Tm2O2(CN2) (space group No. 164) was studied in ML-r²SCAN, where its TD derived from the average phonon frequency equals 884 K. Within ML-r²SCAN+U, GaCrSnO6 (space group No. 102) is found to have a TD derived from the average phonon frequency of 741 K. Sr5Ni5SO (space group No. 65) was studied in ML-r²SCAN, where its TD derived from the average phonon frequency equals 305 K. Within ML-r²SCAN+rVV10, CuCdAlTe3 (space group Cm) is found to have a TD derived from the average phonon frequency of 268 K. Within ML-r²SCAN, SrPtAs (space group No. 194) is found to have a TD derived from the average phonon frequency of 220 K. Within ML-r²SCAN, La4Al2O9 (space group No. 14) is found to have a TD derived from the average phonon frequency of 649 K. CaBiF7 (space group Pa-3) was studied in ML-r²SCAN, where its TD derived from the average phonon frequency equals 515 K. Within ML-r²SCAN, Fr2PaF7 (space group No. 15) is found to have a TD derived from the average phonon frequency of 389 K.